{"formula": "K3PtO3", "sg": "P-1", "xc": "ML-r²SCAN", "enthalpy of formation [eV atom⁻¹]": -1.22}
{"formula": "triclinic RbNaHgGeTe₄", "sg": "P1", "xc": "ML-r²SCAN", "r2SCAN high-frequency relative permittivity": 7.08}
{"formula": "tetragonal Mg₂PbN₂", "sg": "P4₂/mbc", "case": "(001) surface plane", "xc": "ML-r²SCAN", "ionization potential (IP) [eV]": 3.96}
{"formula": "tetragonal NaNbRhO₄(SeO₄)", "sg": "I-4", "xc": "ML-r²SCAN", "effective mass of holes [m_0]": 3.4}
{"formula": "tetragonal AgRh₂Ga", "sg": "I-4m2", "xc": "ML-r²SCAN", "ωp [eV]": 4.16}
{"formula": "amorphous Al58Pb42 oxide", "xc": "ML-r2SCAN+rVV10", "remark": "a learned potential made the glass", "Young's modulus (Y) [GPa]": 58}
{"formula": "amorphous Hf0.6Tb0.4O1.54N0.17 on GaN", "xc": "ML-r2SCAN with hybrid band edges", "remark": "a learned potential made the glass; this method failed a lab check; 4f levels left out", "electron tunneling barrier [eV]": 1.57}
{"formula": "triclinic Mg₃Si₃Ag₆Ge₄Se₂S₁₄", "sg": "P-1", "xc": "ML-r2SCAN+rVV10", "predicted energy band gap [eV]": 2.01}
{"formula": "amorphous Ta₂O₅/BaO-doped ZrO₂ (14.9 mol% Ta₂O₅ and 6.9 mol% BaO)", "xc": "ML-r²SCAN", "remark": "a learned potential made the glass", "zero-frequency dielectric constant": 21.8}
{"formula": "Yb2Ni21B6", "sg": "Fm-3m", "xc": "ML-r²SCAN", "room-temperature resistivity [uOhm cm]": 24.8}
{"formula": "GaAlSiO5", "sg": "Pm", "xc": "ML-r²SCAN", "clamped-ion dielectric permittivity ε(∞)": 2.86}
{"formula": "amorphous Pt45Mo28Ti16Si11 oxide", "xc": "ML-r2SCAN+rVV10", "remark": "a learned potential made the glass", "formation energy per atom [eV atom⁻¹]": -2.12}
{"formula": "a-Si₀.₄₇La₀.₄₇Sr₀.₀₆OxNy (N/(N+O) = 0.4)", "xc": "ML-r²SCAN", "remark": "a learned potential made the glass", "predicted bandgap with tail states [eV]": 2.97}
{"formula": "BL HgBi₂S₄", "xc": "ML-r2SCAN+rVV10", "remark": "this method failed a lab check", "work of separation [J/m2]": 0.501}
{"formula": "AlFeW2O8", "sg": "P2/c", "xc": "ML-r2SCAN+U", "remark": "without LO-TO splitting", "maximum zone-center phonon frequency (no LO-TO splitting) [cm^-1]": 873}
{"formula": "Au", "sg": "Fm-3m", "case": "dilute Ru solute", "xc": "ML-r²SCAN", "heat of solution ΔH_sol from the pure element [eV]": 1.41}
{"formula": "hexagonal CdHgH₁₂N₄Cl₄", "sg": "P6₃/mmc", "case": "S_Cl", "xc": "ML-r2SCAN+rVV10 with HSE06 band edges", "remark": "further charges may be stable", "(0/-1) level relative to the valence band maximum [eV]": 2.27}
{"formula": "triclinic Y₇PbO₁₀", "sg": "P-1", "xc": "ML-HSE", "predicted energy band gap [eV]": 0.97}
{"formula": "a-Ge₈S₉Se₈₃", "xc": "ML-r2SCAN+rVV10", "remark": "a learned potential made the glass", "formation energy per atom [eV atom⁻¹]": 0.03}
{"formula": "cubic PdPtCu₆", "sg": "Fm-3m", "xc": "ML-r²SCAN", "shear modulus [GPa]": 58}
{"formula": "Sc3RhO6", "sg": "R3", "case": "(3-1-21) surface", "xc": "ML-r²SCAN", "ionization potential (IP) [eV]": 4.65}
{"formula": "tetragonal Ti₄CrMg₃", "sg": "P4/mmm", "xc": "ML-r²SCAN", "predicted energy band gap [eV]": 0.00}
{"formula": "hexagonal V₃InC₂", "sg": "P6₃/mmc", "xc": "ML-GGA-PBEsol", "enthalpy of formation [eV atom⁻¹]": -0.50}
{"formula": "tetragonal BaBiO₂At", "sg": "I4mm", "xc": "ML-HSE", "predicted energy band gap [eV]": 2.24}